Estimates, from a fitted model

compound | ML-estimated room-temperature thermal conductivity [W/(m K)]
ordered MgTe₀.₅S₀.₅ = 4.59
BaAl₄Te₇ = 0.72
Li₁.₉₆H₀.₀₄ZrTeO₆ = 4.07
Sr3CaRuO6 = 2.35
MnSbS = 2.73
KSc = 33.4
As₄Se₇ = 1.38
YbMg2Al2 = 39.5
Sr₄Lu₀.₁Gd₀.₉B₃O₁₀ = 1.50
Ni2SbO = 24.0
Ba₂GeSb₄Se₁₀ [No. 135] = 0.475
Ba₃Ir₄O₁₁ = 2.84
S2MoO7 = 2.59
Cu₃NbS₂.₄₉Se₁.₅₁ [No. 215] = 2.98
CsRu2Sb2 = 7.6
SrRuF₆ = 1.42
Cs₄BaCl₆ = 0.56
Na₂MgH₄Se₂O₁₀ = 1.63
HfNiAl = 14.7
Pb₀.₇Sn₀.₃S = 0.69
K₉Te₆Sb [No. 140] = 0.66
Li₃Mg₂Al₃Hg₂Te₁₀ = 0.95
In₇Ag₃Se₄S₈ = 1.01
CrOsSb = 7.2